Estimates, from a fitted model

# ML-estimated bulk modulus [gigapascals]; ML-estimated volume per atom [Å³ per atom]; ML-estimated melting point [K]; ML-estimated thermal conductivity [W/(m K)]
K4TcPdCl12 15.3 26.6 650 0.71
Al0.99Mn0.01 79 16.65 920 145
Im-3 Co4EuSb12 89 22.8 1200 3.35
SnZnHoAsP2 68 22.8 1300 2.10
Ag3Re7 244 15.51 2100 39.6
Ta0.15TiW0.85 182 16.48 2300 25.9
MgZn2.4Hg0.6Te4 44.2 29.9 1200 1.28
ErNi0.9024Co0.0576Sb 98 20.6 1700 2.99